# Predictions of a model fitted to DFT

amorphous Fe47B39In8Ti6 oxide; ML-r2SCAN+rVV10 (remark: a learned potential made the glass); ΔE_f -2.35 eV atom⁻¹
amorphous AsTeSe (atomic ratio As:Te:Se = 25:61:14); ML-r2SCAN+rVV10 (remark: a learned potential made the glass); ΔE_f 0.10 eV atom⁻¹
amorphous Zn₂₀Sn₉.₆Ta₈.₉O₆₁.₅; ML-r2SCAN+rVV10 (remark: a learned potential made the glass); ΔE_f -2.08 eV atom⁻¹
amorphous NiFeP (atomic ratio Ni:Fe:P = 48:42:10); ML-r2SCAN (remark: a learned potential made the glass); ΔE_f -0.07 eV atom⁻¹